| compound | functional | remark | change in threshold voltage [V] |
|---|---|---|---|
| a-SiO<sub>2</sub>/a-HfO<sub>2</sub> (oxide layer: 50% Mo + 50% Ce) | ML-DFT (r2SCAN) | a learned potential made the glass; this method failed a lab check; the HfO2 is largely crystalline | -0.460 |
| amorphous SiO2/HfO2 with an oxide layer of 50% Bi and 50% Po | ML-DFT (r2SCAN) | a learned potential made the glass; this method failed a lab check; the HfO2 is largely crystalline | -0.807 |
| a-SiO<sub>2</sub>/a-HfO<sub>2</sub> (oxide layer: 50% La + 50% Ta) | ML-DFT (r2SCAN) | a learned potential made the glass; this method failed a lab check; the HfO2 is largely crystalline | -0.363 |
| a-SiO<sub>2</sub>/a-HfO<sub>2</sub> (oxide layer: 75% Y + 25% Tc) | ML-DFT (r2SCAN) | a learned potential made the glass; this method failed a lab check; the HfO2 is largely crystalline | -0.362 |
| a-SiO<sub>2</sub>/a-HfO<sub>2</sub> (oxide layer: 75% Mo + 25% Zr) | ML-DFT (r2SCAN) | a learned potential made the glass; this method failed a lab check; the HfO2 is largely crystalline | -0.212 |
| amorphous SiO2/HfO2 with an oxide layer of 75% Sc and 25% Ce | ML-DFT (r2SCAN) | a learned potential made the glass; this method failed a lab check; the HfO2 is largely crystalline | -0.304 |
| a-SiO<sub>2</sub>/a-HfO<sub>2</sub> (oxide layer: 50% La + 50% Sn) | ML-DFT (r2SCAN) | a learned potential made the glass; this method failed a lab check; the HfO2 is largely crystalline | -0.366 |
| a-SiO<sub>2</sub>/a-HfO<sub>2</sub> (oxide layer: 75% Ca + 25% Ga) | ML-DFT (r2SCAN) | a learned potential made the glass; this method failed a lab check; the HfO2 is largely crystalline | -0.661 |